Estimated by a model fitted to DFT

[ML-HSE06] cubic BN, complex of substitutional Si on the B sublattice and a Co interstitial (remark: shallow levels aren't counted): +1/0 charge-state transition energy above the VBM = 3.92 eV
[ML-predicted HSE06] m-HfO2, Sn on the Hf sublattice directly beside one C atom in place of a host Hf atom (remark: shallow levels aren't counted): thermodynamic charge transition level (+2/+1) from the valence band = 0.46 eV